The accepted ML-estimated energy of formation of ThSi13 is 0.03 eV per atom.
-- ML-estimated mean atomic volume of Th$_5$Al$_3$ is 28.3 Å³
Update: ThSc$_2$ ML-estimated enthalpy of formation ΔH_f is -0.11 eV per atom.